Compound & Space group & Method & Bulk modulus [GPa] \\
\hline
Sc10Co4SbAs & C2/m & ML-r2SCAN & 79 \\